Learned estimates of DFT results for materials that may not exist

Crystal	Space group	Functional	Remark	Result
Pr2Zn6Ga3	P-62m	ML-r2SCAN	without LO-TO splitting	highest Γ-point phonon frequency 224 cm-1
PdCu3 contact on ZnO(000-1)	-	ML-r2SCAN with HSE06 band edges	this method failed a lab check	Ec − EF at the interface 0.5 eV